bismuth zirconium oxide glass (Zr/(Bi+Zr) = 0.48); ML-DFT (r2SCAN) (remark: a learned potential made the glass); static relative permittivity ε_r 25.4
Mg3MoO6 in C2; ML-DFT (r2SCAN); B_0 129 GPa
Si0.0625Ge0.875Bi0.0625/Si0.34375Ge0.625Sn0.03125 on Si0.5Ge0.5(110); ML-HSE06 with spin–orbit coupling (remark: this method failed a lab check); valence band discontinuity ΔE_v (positive if higher in Si₀.₀₆₂₅Ge₀.₈₇₅Bi₀.₀₆₂₅) 0.33 eV
C₁₂H₁₉N₃O₅ (101̄) in No. 5; ML-DFT (r2SCAN); surface energy per unit area 0.13 J/m²
interface between TaV₂ and SiGe(100); ML-r²SCAN with HSE06 band edges (remark: this method failed a lab check); φ_Bn 0.61 eV
Tl₂CaO₄ in No. 62; ML-DFT (r2SCAN); effective mass of a hole (m*_h) 2.25 m_e
RhPtB2 in C2/m, (111) surface; ML-DFT (r2SCAN); work function 5.08 eV
Ti3La on amorphous SiO2; ML-DFT (r2SCAN) (remark: a learned potential made the glass; this method failed a lab check); eWF 3.16 eV
In0.75Al0.25As/In0.9375Al0.0625As0.5625Sb0.4375 on GaAs(110); ML-HSE06 with spin–orbit coupling (remark: this method failed a lab check); conduction band discontinuity ΔE_c (positive if higher in In₀.₉₃₇₅Al₀.₀₆₂₅As₀.₅₆₂₅Sb₀.₄₃₇₅) -0.25 eV
KMg₄(BO₃)₃ in No. 2, oxygen vacancy (V_O); ML-hybrid DFT (HSE06) (remark: further charges may be stable); (0/-1) thermodynamic transition level above the valence band edge 6.06 eV
ML PtSe₂ contacted by Nb₂CS₂; ML-r²SCAN+rVV10; work per unit area to rigidly separate the interface 0.31 J/m²
monolayer GaSe on VTe2; ML-r²SCAN+rVV10; work per unit area to rigidly separate the interface 0.25 J/m²
BeIn₃AsS₄ in No. 160; ML-r²SCAN+rVV10; static k value 10.0
La₃Cd₃B₁₆RhO₃₃ in No. 10; ML-DFT (r2SCAN); optical dielectric constant 3.41
Tl3BiO in Cm; ML-G0W0 with spin-orbit coupling; estimated band gap E_g 0.47 eV
CaMn₂Sb₂ in No. 176; ML-r²SCAN and HSE06; static k value 16.3